Surrogate-model predictions

Task: estimate the ML-DFT-HSE06 result for interstitial S diffusion in 4H-SiC (P6₃mc, No. 186) (q=-2).
Answer: migration barrier 1.61 eV